# Values estimated by a neural network for possibly hypothetical materials (not first-principles results)

| Formula | Symmetry | System | Theory | Result |
|---|---|---|---|---|
| MgBeAlCrS₅(100) slab | P4₂/mnm, no. 136 | - | ML-RPBE | adsorption energy of atomic oxygen at the GGA-RPBE level 0.8 eV |
| Ag3TeS | P-3 | (0001) surface | an ML model of the study of adsorption in HSE06+D4 (starting from r2SCAN's structures) | nitrogen adsorption energy E_ads at the HSE06-D4 level 2.3 eV |
| intermetallic Y₆IrCu₂(110) slab | Immm, no. 71 | - | an ML model of the study of adsorption in HSE06+D4 (starting from r2SCAN's structures) | oxygen adsorption energy E_ads at the HSE06-D4 level -3.6 eV |
| intermetallic UNi₄Cu(110) slab | F4̄3m, no. 216 | - | ML-RPBE | adsorption energy of atomic carbon at the GGA-RPBE level 1.8 eV |
| Ca₃Zn₂Fe₃B₆Ru₆(110) slab | Pmm2, no. 25 | - | ML-RPBE | RPBE adsorption energy of OH -1.4 eV |
| La4CoIn | C2/m | (110) surface | ML-r2SCAN | r²SCAN adsorption energy of O -3.1 eV |
| barium copper germanide BaCuGe | Pnma, no. 62 | (010) face | ML-RPBE | adsorption energy of atomic carbon at the GGA-RPBE level 3.1 eV |
| Ba₅AlAt₅(201̄) slab | C2/m, no. 12 | - | ML-r2SCAN | r²SCAN adsorption energy of H -0.4 eV |
| intermetallic Co₂Zn₇(0001) slab | P3̄1m, no. 162 | - | ML-r2SCAN | r²SCAN adsorption energy of S -1.1 eV |
| CdHfTe | P4/nmm | (001) surface | an ML model of the study of adsorption in HSE06+D4 (starting from r2SCAN+rVV10's structures) | CO adsorption energy (HSE06+D4) -0.2 eV |
| Ca4Rh | Cmce | (001) surface | ML-RPBE | adsorption energy of atomic nitrogen at the GGA-RPBE level -0.7 eV |
| Ce2Mg2Sc7B6C7 | R-3m | (0001) surface | an ML model of the study of adsorption in HSE06+D4 (starting from r2SCAN+rVV10's structures) | CO adsorption energy (HSE06+D4) -1.5 eV |
| intermetallic Ba₈Pd₃Au(112̄0) slab | R3̄m, no. 166 | - | ML-r2SCAN | r²SCAN adsorption energy of H -0.6 eV |
| lanthanum nickel germanide La₃NiGe₃ | C2/m, no. 12 | (201̄) face | ML-RPBE | adsorption energy of atomic nitrogen at the GGA-RPBE level -0.7 eV |
| TaGe2 | Fddd | (001) surface | an ML model of the study of adsorption in HSE06+D4 (starting from r2SCAN's structures) | chlorine adsorption energy E_ads at the HSE06-D4 level -1.8 eV |
| plutonium aluminum iridium oxide PuAl₄Ir₃O₁₄ | C2/c, no. 15 | (110) face | an ML model of the study of adsorption in HSE06 (starting from r2SCAN's structures) | DFT-HSE06 adsorption energy of atomic hydrogen -1.7 eV |